A fitted model's guesses for real and hypothetical materials (not first-principles results).

1. Al0.9375Ga0.0625P/Si0.5625Ge0.34375Sn0.09375 on Si(001): ML-HSE06+SOC (remark: this method failed a lab check) conduction band step from the first layer to the second layer 0.13 eV